Surrogate-model predictions

With ML-estimated r2SCAN+rVV10, we obtain for a NbB₂ (0001)/BaCO₃ (100) junction (remark: this method failed a lab check: work of separation) a work of separation of 1.3 J/m².